# Output of a DFT surrogate for real and hypothetical materials

With ML-r2SCAN, we obtain for HfCu10P4 (#12) a bulk modulus of 142 GPa.